Within ML-r2SCAN+rVV10, Te4H6N2O6 (space group P-1, No. 2) is found to have a stiffness coefficient c33 of 47 GPa.